Output of a DFT surrogate for materials that may not exist:

Formula; Space group; Theory; D(E_F) [per eV per atom]
ScZrCu2Al4; Amm2; ML-DFT-r2SCAN; 0.36